Rough figures, taken from calculations and perturbed at random.

Density functional theory with approximate HSE06 puts the binding energy E_b for neutral defects (isolated defects minus complex) for the (Ga_Al + Mg_Al) complex in θ-aluminum(III) oxide (No. 12) at about -0.31 eV.
Q: What is the approximate r2SCAN+rVV10 ideal work of separation (W_sep) for a hexagonal Hf5Ge3(10-10)/rhombohedral Ti2O3(01-12) stack? A: about 2.4 J/m2.
Note that the approximate r2SCAN+rVV10 with HSE06 band edges Schottky barrier height for holes for a film of cubic ErAs(100) on cubic ScAuSn(100) (remark: this method failed a lab check: a barrier's change between two metals on one substrate; 4f levels left out) is about -0.49 eV.
What does approximate HSE06 give for the binding energy E_b for neutral defects (isolated defects minus complex) of P on Si's site next to a vacancy of C in 4H-SiC (P63mc)? about 0.99 eV.
With exchange and correlation described by approximate HSE06, the segregation energy from bulk InP for Ge_Ga or Ge_In at the In0.5Ga0.5As/InP(001) interface (at a coverage of 1.43 × 10¹⁴ atoms cm⁻²) is about -0.1 eV.
Note on the (Al_Si + Na_i) complex in α-quartz silicon(IV) oxide (No. 154): binding energy E_b for E_F at the VBM (isolated defects minus complex) with approximate HSE06 is about -0.26 eV.
The triple donor level (3+/2+) above E_v for the (Si_In + V_In) complex in bixbyite diindium trioxide (No. 206) (remark: the host may rearrange around Si_In–v_In(+3); the host may rearrange around Si_In–v_In(+2)), according to approximate r2SCAN, is 0.08 eV.
The ideal work of separation (W_sep) obtained with approximate r2SCAN+rVV10 for an orthorhombic As2SO6(001)/tetragonal SnO2(101) stack is about 0.70 J/m2.
The approximate HSE06 prediction for the metastable donor level (+/0) below E_c of the (Hf_La + Hf_La) complex in A-lanthanum sesquioxide is about 0.24 eV.
